amorphous Si70Sr30 oxide was studied in ML-r²SCAN (remark: a learned potential made the glass), where its predicted band gap including tail states equals 4.31 eV.

Bi$_6$RbSr [Fm$\bar{3}$m] was studied in ML-r2SCAN+rVV10, where its formation energy equals -0.33 eV/atom.

Within ML-r2SCAN+rVV10 with HSE06 band edges, P4/nmm LaOBr(001) on F-43m InP(110) is found to have a valence band offset ΔE$_v$ (positive if lower in InP) of -2.36 eV.

Within ML-r2SCAN+rVV10, barium digermanate (BaGe$_2$O$_5$) [P2$_1$/c] is found to have a bulk modulus of 82 GPa.

O$_8$P$_4$Rb [P$\bar{6}$] was studied in ML-r2SCAN+U, where its formation energy equals -2.01 eV/atom.

Within ML-r2SCAN with HSE06 band edges, ScNi$_2$Ga/O-terminated diamond(111) (remark: this method failed a lab check) is found to have an n-type barrier height of 4.22 eV.

Within ML-r²SCAN, Mo$_5$O$_{72}$WY$_{36}$ [P$\bar{1}$] is found to have a conduction-band effective mass of 15.4 m₀.

Within ML-r²SCAN, Hg$_4$MgNi [Cmmm] is found to have a ħω_p of 5.37 eV.

Within ML-r²SCAN, B$_8$Pt$_2$Ti$_5$ [Imm2] is found to have a formation energy of -0.99 eV/atom.

Within ML-r2SCAN+rVV10 with HSE06 band edges, the PdCoO$_2$(01$\bar{1}$2) (R$\bar{3}$m)/PtS(101) (P4$_2$/mmc) interface (remark: this method failed a lab check) is found to have an n-type barrier height of 0.81 eV.

a film of SrCN$_2$(01$\bar{1}$2) (R$\bar{3}$m) on GeSb$_2$Te$_4$(0001) (R$\bar{3}$m) was studied in ML-r2SCAN+rVV10 with HSE06 band edges, where its valence band offset ΔE$_v$ (positive if lower in GeSb$_2$Te$_4$) equals -0.77 eV.

Within ML-r2SCAN+rVV10, As$_8$Ba$_{12}$Ca$_3$Te$_3$ [C2] is found to have a bulk modulus of 34.5 GPa.

Within ML-r²SCAN, Y3ScFe12 [R-3m] is found to have a G of 56 GPa.

In8AlAs9 [Cmc21] was studied in ML-r2SCAN+rVV10, where its conduction-band effective mass equals 0.051 m₀.

the Ag(111)–Sb$_2$Te$_3$ monolayer interface was studied in ML-r2SCAN+rVV10 with HSE06 band edges (remark: this method failed a lab check), where its n-type barrier height equals -0.32 eV.

Within ML-r2SCAN+rVV10, ZrO$_2$-SiO$_2$-In$_2$O$_3$-Ga$_2$O$_3$ glass (molar ratio 68.2:20.1:6.7:5) (remark: a learned potential made the glass) is found to have an E of 119 GPa.